Estimates, from a fitted model

For each compound: ML-estimated fundamental gap [eV]; ML-estimated bulk modulus B [GPa]; ML-estimated θ_D [kelvins]
Na4CoSO6: 3.44 54 397
CoEu2HgS4: 1.44 54 214
CuFe0.46Al0.54O2: 1.93 164 504
In2Se2.77Te0.23: 1.58 29.3 173
TlGaTe1.94Ca0.06: 0.99 22.7 146
Na0.98Cs0.02Si: 1.62 22.2 305
monoclinic TbEr3S6 (P21/m): 2.25 79 280
LaErW2O9: 3.93 119 335
AsF3O4Sn3: 3.40 24.7 227
Tb2Te4SeO14: 3.82 54 273
tetragonal Dy0.16Er1.84AuO5 (P4/ncc): 2.37 149 338
Y2Se3: 2.22 55 246
Cs2SnI0.35Cl5.65: 3.79 10.5 130
MnAlCo2O5: 1.98 169 515
LuCoTe: 0.50 103 281
As0.1P0.9: 0.39 27.4 303
BaIn2SiS6: 3.10 38.5 245
Co4.2Zn1.8S5Cl2: 1.71 47.0 277
monoclinic TiVCu2O6 (P21/c): 1.93 86 407
RbAu5BaO9: 1.91 84 232
trigonal Tl2GeSb2Se6 (P-3): 1.07 23.8 148
CuAl0.15Ga0.85Te2: 1.38 52 227
Pb2NSbO6: 2.94 51 211
NCB6: 2.72 213 1322
Cs2Hg0.9Zn2.1Se4: 2.51 26.9 162
K2PdBr6: 1.60 16.2 142
Cs3CaMnN3: 0.86 26.3 175
Si3Zn4: 0.96 78 392
BaScAgTe3: 1.10 39.2 186
LiP(SeO4)2: 4.85 34.9 344
Sr8.007Ge2.043Bi7.949Se23.25Te0.75: 0.69 40.8 192
CH5Sb2Sn0.85Hg0.15Cl3: 2.47 12.5 160